Sc in Co at 400 K was studied in ML-r²SCAN, where its free energy of segregation to grain boundaries equals -0.85 eV.

Within ML-r²SCAN, Pb-doped Ir at 800 K is found to have a free energy of segregation to grain boundaries of -1.28 eV.

Within ML-r²SCAN, S-doped Cu at 750 K is found to have a free energy of segregation to grain boundaries of -0.95 eV.

Within ML-r²SCAN, Hg-doped Au at 600 K is found to have a free energy of segregation to grain boundaries of -0.26 eV.